amorphous Ge₀.₂₃P₀.₁₈Se₀.₂₅S₀.₃₄ by ML-r2SCAN+rVV10 (remark: a learned potential made the glass) => mass density 3.20 g/cm^3
amorphous silicon titanium yttrium oxynitride (Ti/(Si+Ti+Y) = 0.35, Y/(Si+Ti+Y) = 0.08, N/(N+O) = 0.5) by ML-r2SCAN+rVV10 (remark: a learned potential made the glass) => mass density 3.47 g/cm^3
amorphous W65Si22Y9Ta4 oxide by ML-r2SCAN+rVV10 (remark: a learned potential made the glass) => mass density 4.92 g/cm^3
amorphous aluminum lanthanum oxynitride (La/(Al+La) = 0.15, N/(N+O) = 0.24) by ML-r2SCAN+rVV10 (remark: a learned potential made the glass) => mass density 3.79 g/cm^3